Estimates, from a fitted model

For each compound: ML-estimated band gap [eV]; ML-estimated bulk modulus [gigapascals]
Ag₀.₇Cu₀.₃S₄Au, 1.09 39
NaZn₂GaO₄, 3.63 100
TiSe1.8S0.2, 0.07 42
Cs₂Ga₂GeSe₆, 2.31 17
GdAl₃Ga₄O₁₂ (R32), 5.93 210
Eu₂PO₅, 2.74 110
TlBiSe₃, 0.66 33
Li₀.₅Ag₀.₅SbSe₂, 1.04 35
Na2Zn1.92Cd0.08S3, 3.44 41
AlI₃O₉ (P6₃), 4.22 38
CoSbO₃ (P-1), 2.31 110
Ca₂Ru₀.₈₁Ti₀.₁₉O₄ (Pbca), 1.20 120
Cs₆SI₄, 3.83 12
Ga₀.₉₉₉Se₀.₉₉₉Al₀.₀₀₂ (P6₃/mmc), 2.11 30
BaAl2Se3.5S0.5, 3.94 34
Sr₂PdO₄, 1.26 120
ordered In₀.₅Al₀.₅As, 1.56 68
RbV₂CuSe₇, 0.88 20
Cs₂ReF₉, 3.14 13
Yb2HgS4, 2.12 72
Ca₂SbN₃ (Cmc2₁), 2.34 90
CsCuBS₃, 2.32 24
Ag₁₀Zn₂Bi₄S₁₃, 1.32 44
Ir₃Se₂BrO₁₁, 2.14 61